Output of a DFT surrogate.

## rhombohedral GdSc2MgZn4 [No. 166]
ML-r2SCAN results
wavelength (dip in reflectance): 501 nm